Neural-network predictions for materials that may not exist:

[ML-r²SCAN] Ca2MgBaO6 in R-3m: average sound velocity = 3.96 km s⁻¹
[ML-r2SCAN+U] CoSb(PO4)2 in P21/m: average sound velocity = 3.23 km s⁻¹
[ML-r²SCAN] Y3PdPt2AlSn2 in Amm2: average sound velocity = 2.65 km s⁻¹
[ML-r²SCAN] Mg5IrAu2 in Pbam: average sound velocity = 2.30 km s⁻¹
[ML-r2SCAN+rVV10] Ag2HgSiSSe3 in Cmc21: average sound velocity = 1.67 km s⁻¹
[ML-r²SCAN] Ca3Hg in Pm-3m: average sound velocity = 2.01 km s⁻¹
[ML-r²SCAN] CoPdSi2 in P21/m: average sound velocity = 3.97 km s⁻¹
[ML-r²SCAN] Mg4NiRh2 in R-3m: average sound velocity = 3.05 km s⁻¹